monoclinic Ba2IrNbO6 (space group No. 12) / ML-r2SCAN shifted to the HSE06 gap / zero-frequency electronic birefringence Δn(0) 0.0203
La2Y3ScBr18 (space group C2) / ML-r2SCAN shifted to the HSE06 gap + spin-orbit coupling / zero-frequency electronic birefringence Δn(0) 0.032